{"compound": "interface of β-Al1.25In0.25Ga0.5O3 with β-Al0.5In0.25Ga1.25O3, coherently strained to (−201)-oriented β-Ga2O3", "method": "an ML model of a dielectric-dependent hybrid + spin-orbit coupling", "remark": "this method failed a lab check", "valence band offset of the first layer with respect to the second layer [eV]": -0.3}
{"compound": "amorphous aluminum silicon yttrium hafnium oxide (Si/(Al+Si+Y+Hf) = 0.14, Y/(Al+Si+Y+Hf) = 0.14, Hf/(Al+Si+Y+Hf) = 0.06)", "method": "ML-r2SCAN+rVV10", "remark": "a learned potential made the glass", "energy of formation from the elements [eV atom⁻¹]": -3.3}
{"compound": "CsK2Si2NH4F20", "space_group": "P21", "method": "ML-HSE06", "estimated band-gap energy [eV]": 6.5}
{"compound": "Sn2P2WS8", "space_group": "P-1, triclinic", "method": "ML-HSE06 with spin-orbit coupling where it matters, averaged at 300 K, over all directions", "⟨mh*⟩ (HSE06) [m_e]": 1.4}
{"compound": "ScNbFeAl3", "space_group": "Cm, monoclinic", "method": "ML-r2SCAN", "plasma frequency ωp [eV]": 2.1}
{"compound": "CaZrP2", "space_group": "R-3m, rhombohedral", "system": "(10-11) facet", "method": "ML-r2SCAN", "electron work function [eV]": 2.9}
{"compound": "EuVIr2SbAs", "space_group": "P-4m2", "method": "ML-HSE06", "estimated band-gap energy [eV]": 0.0}
{"compound": "Ba3Nb5O14N", "space_group": "R-3", "method": "ML-r2SCAN", "estimated band-gap energy [eV]": 2.3}
{"compound": "ZrO2", "space_group": "P21/c", "system": "Nb on Zr's site", "method": "ML-r2SCAN", "remark": "further charges may be stable", "acceptor ionization energy (-1/0) [eV]": 4.3}
{"compound": "film of RuAl(110) on TiSi(210) (FeB structure)", "method": "ML-r2SCAN+rVV10", "remark": "this method failed a lab check", "work of separation W_sep [J m⁻²]": 3.8}
{"compound": "a-Se-Sb-As (10 at.% Sb and 5 at.% As, balance Se)", "method": "an ML model of a learned potential", "mass per unit volume [g/cm^3]": 4.4}
{"compound": "LiMg8Al3Si7P18", "space_group": "R3", "method": "ML-r2SCAN", "K0 [GPa]": 74}